Machine-learning estimates, not calculations

ML-predicted HSE06 run on wurtzite GaN [P63mc], missing N atom next to interstitial F finished: binding energy (attraction positive) for v_N(+1) + F_i(-1) → v_N–F_i(0) = 1.72 eV
surrogate HSE06 run on θ-Al2O3 [C2/m], N_i interstitial beside a Re_Al substitution finished: binding energy in the neutral charge state = 2.43 eV
estimated hybrid DFT (HSE06) run on 3C-carborundum [F4̄3m, #216], defect pair of a vanadium-for-C substitution and a S-for-C substitution finished: binding energy Eb (positive if bound) for (S_C–vanadium_C) (q = +1) from S_C (q = +2) + vanadium_C (q = 0) + e⁻ = 0.44 eV
ML-estimated hybrid DFT (HSE06) run on ferroelectric orthorhombic hafnia, vanadium at an interstitial site complexed with a N atom occupying an O lattice site finished: binding energy E_b (> 0 is attractive) for Fermi level at the host's own trapped hole's level = -2.22 eV